ML estimates for materials that may not exist (not simulated directly).

Calculations on TiMoNd2 [Pnma] with ML-r²SCAN yield a modulus of elasticity in shear of 23.9 GPa. With ML-r²SCAN, we obtain for Fr2Sn2Hg2As3N9 [C2] a modulus of elasticity in shear of 22.1 GPa. Calculations on La8NiCu7C8 [Cm] with ML-r²SCAN yield a modulus of elasticity in shear of 25.9 GPa. Calculations on BaCu3Fe2Sb2O12 [P-1] with ML-r2SCAN+U+rVV10 yield a modulus of elasticity in shear of 77 GPa. With ML-r2SCAN+rVV10, we obtain for Be2(BO3)(OH) [C2] a modulus of elasticity in shear of 81 GPa. Calculations on Sr2Ag3Au6 [P-62m] with ML-r²SCAN yield a modulus of elasticity in shear of 20.1 GPa. Calculations on Rb6Ag2HgBi2P8 [R-3m] with ML-r2SCAN+rVV10 yield a modulus of elasticity in shear of 12.1 GPa. Calculations on RaSr3Ti4O12 [I4mm] with ML-r²SCAN yield a modulus of elasticity in shear of 85 GPa. Calculations on La6Si2Te3Po [C2/m] with ML-r2SCAN+rVV10 yield a modulus of elasticity in shear of 32.3 GPa. Calculations on Zn2SeSF12 [P21] with ML-r²SCAN yield a modulus of elasticity in shear of 10.8 GPa. Calculations on La8Ge5Se [I-4] with ML-r²SCAN yield a modulus of elasticity in shear of 27.8 GPa. Calculations on CsFe2Sb2 [I4/mmm] with ML-r²SCAN yield a modulus of elasticity in shear of 16.8 GPa.